LaCoSi$_{3}$ exhibits an ML-estimated average atomic volume of 17.38 Å³.

Zn$_{3}$In$_{5}$P$_{3}$Se$_{6}$ exhibits an ML-estimated average atomic volume of 24.4 Å³.